Approximate values from a learned model for known or invented materials (not simulated directly):

At the ML-r²SCAN+rVV10 level, CuSe$_{2}$(101) on top of GeS$_{2}$(001) (remark: this method failed a lab check) shows a work of separation of 0.22 J/m².
At the ML-r²SCAN+rVV10 level, Mo$_{2}$N(001) on top of NbO(100) (remark: this method failed a lab check) shows a work of separation of 5.02 J/m².
At the ML-r²SCAN+rVV10 level, P4/nmm HfSiS(001) on Ia-3 Lu2O3(100) (remark: this method failed a lab check) shows a work of separation of 1.05 J/m².
At the ML-r²SCAN+rVV10 level, IrO$_{2}$(110) on top of SiC(110) [F$\bar{4}$3m], fit 2 (remark: this method failed a lab check) shows a work of separation of 3.38 J/m².
At the ML-r²SCAN+rVV10 level, cubic TaN(100) on top of K$_{2}$SiF$_{6}$(111) (remark: this method failed a lab check) shows a work of separation of 0.32 J/m².
At the ML-r²SCAN+rVV10 level, Na$_{2}$PtO$_{2}$(001) on top of HfN(100) (remark: this method failed a lab check) shows a work of separation of 1.39 J/m².
At the ML-r²SCAN+rVV10 level, RuAl(100) on top of NdN(100) (remark: this method failed a lab check) shows a work of separation of 3.25 J/m².
According to ML-r²SCAN+rVV10, ThGe(100) on top of MoSi$_{2}$(101) (remark: this method failed a lab check) has a work of separation of 2.39 J/m².
At the ML-r²SCAN+rVV10 level, BaZrO$_{3}$(110) on top of LuAlAs$_{2}$(100) [P$\bar{4}$m2] [zincblende (110)] (remark: this method failed a lab check) shows a work of separation of 1.79 J/m².
According to ML-r²SCAN+rVV10, MoP(10$\bar{1}$1) on top of Re(0001), fit 2 (remark: this method failed a lab check) has a work of separation of 4.76 J/m².
At the ML-r²SCAN+rVV10 level, Sr$_{2}$Si(100) on top of SrF$_{2}$(111) (remark: this method failed a lab check) shows a work of separation of 0.48 J/m².
According to ML-r²SCAN+rVV10, TiB$_{2}$(10$\bar{1}$1) on top of AcOBr(001) (remark: this method failed a lab check) has a work of separation of 0.39 J/m².
At the ML-r²SCAN+rVV10 level, SnTe(100) on top of SrS(100) (remark: this method failed a lab check) shows a work of separation of 0.51 J/m².
According to ML-r²SCAN+rVV10, Pt(111) on top of Sr$_{2}$ZrO$_{4}$(001) [I4/mmm] (remark: this method failed a lab check) has a work of separation of 1.37 J/m².
At the ML-r²SCAN+rVV10 level, MgAu(110) on top of TaRuSb(110) (remark: this method failed a lab check) shows a work of separation of 2.41 J/m².
According to ML-r²SCAN+rVV10, PbS(100) on top of Xe(100) (remark: this method failed a lab check) has a work of separation of 0.19 J/m².
At the ML-r²SCAN+rVV10 level, HoTl(110) on top of monoclinic ZrO$_{2}$(11$\bar{1}$) (remark: this method failed a lab check) shows a work of separation of 1.67 J/m².
According to ML-r²SCAN+rVV10, I-42d CuInTe2(110) on F-43m InP(110) (remark: this method failed a lab check) has a work of separation of 1.22 J/m².
At the ML-r²SCAN+rVV10 level, Pm-3m CuAu3(100) on Pnnm OsSb2(010) (remark: this method failed a lab check) shows a work of separation of 1.94 J/m².
According to ML-r²SCAN+rVV10, TaSb$_{2}$(001) on top of MgO(100) (remark: this method failed a lab check) has a work of separation of 0.85 J/m².
At the ML-r²SCAN+rVV10 level, TiTe$_{2}$(0001) on top of Al(111), fit 3 (remark: this method failed a lab check) shows a work of separation of 0.64 J/m².
At the ML-r²SCAN+rVV10 level, Pm-3m K3AuO(110) on Fd-3m C(100) (remark: this method failed a lab check) shows a work of separation of 0.75 J/m².
At the ML-r²SCAN+rVV10 level, CuBr(110) on top of LaCu$_{2}$(10$\bar{1}$1) (remark: this method failed a lab check) shows a work of separation of 1.57 J/m².
At the ML-r²SCAN+rVV10 level, K$_{3}$Bi(0001) on top of Pt$_{2}$Si(112) (remark: this method failed a lab check) shows a work of separation of 1.16 J/m².